1. copper, dilute Ti impurity: ML-DFT-r2SCAN solution energy referenced to the solute's elemental chemical potential 0.26 eV
2. Ga₀.₉₃₇₅In₀.₀₆₂₅As/GaP₀.₄₃₇₅As₀.₅₆₂₅ heterojunction, pseudomorphic on AlAs₀.₅₆₂₅P₀.₄₃₇₅(001): ML-HSE06 with spin–orbit coupling (remark: this method failed a lab check) hole barrier from In₀.₀₆₂₅Ga₀.₉₃₇₅As into GaAs₀.₅₆₂₅P₀.₄₃₇₅ 0.29 eV
3. Rb3TaTe4 (Pnma), Te vacancy: ML-DD-RSH-CAM (remark: further charges may be stable) (1+/0) level relative to the valence band maximum 1.64 eV
4. amorphous SiO₂/HfO₂ gate stack with 50% B–50% Pb oxide dipole layer: ML-DFT-r2SCAN (remark: a learned potential made the glass; this method failed a lab check; the HfO2 is largely crystalline) Vt shift -0.717 V